In₂MnCdCl₆ (R-3)
functional: ML-r2SCAN+U+rVV10
electron band mass: 0.61 m0

interface of Al₀.₆₂₅Ga₀.₃₇₅As₀.₂₅Sb₀.₇₅ with Ga₀.₇₅In₀.₂₅As, (001) orientation, at the in-plane lattice constant of InP
functional: ML-HSE06+SOC
remark: this method failed a lab check
Ev(Al₀.₆₂₅Ga₀.₃₇₅As₀.₂₅Sb₀.₇₅) - Ev(In₀.₂₅Ga₀.₇₅As): 0.30 eV

WCs₂O₄ (Fd-3m)
functional: ML-r2SCAN
electron band mass: 0.67 m0

CsK4CuSb2 (R-3m)
functional: ML-r2SCAN+rVV10
electron band mass: 0.252 m0

83TiO₂–12.9Ta₂O₅–4.1Nb₂O₅ glass (mol%)
functional: ML-r2SCAN+rVV10
remark: a learned potential made the glass
formation energy E_f: -3.20 eV atom⁻¹

I4/mcm Ni₂B (110)/P-3m1 BaMg₂Bi₂ (0001)
functional: ML-r2SCAN+rVV10
remark: this method failed a lab check
ideal work of separation (W_sep): 2.50 J/m2

Ge₀.₄₇In₀.₂₄Ba₀.₁₅S₀.₁₄ glass
functional: ML-r2SCAN with HSE06's shift
remark: a learned potential made the glass; this method failed a lab check
predicted band gap energy by the Tauc method: 0.73 eV

Cu₄Sc₄Sr₇RaO₁₈ (Fmmm)
functional: ML-r2SCAN
K0: 119 GPa

LaScGeO5 (P21/m), (001) surface
functional: ML-r2SCAN
ionisation energy: 6.16 eV

Zn₂Mg₃O₅ (R-3m), point defect Hᵢ, in the growth limit that most favours this defect
functional: ML-r2SCAN with HSE06 band edges
remark: further charges may be stable
E_form (EF at midgap): 1.44 eV

Th₄SbAsC₂ (I-42d)
functional: ML-r2SCAN
electrical resistivity at 300 K: 65 uOhm cm

Cr₆Sc₂CaTe₁₂ (C2/m)
functional: ML-r2SCAN+rVV10
plasma energy: 1.54 eV